| compound | space group | theory | ratio of bulk to shear moduli (K/G) |
|---|---|---|---|
| tetragonal LaPtScO6 | #102 | ML-r2SCAN | 3.1 |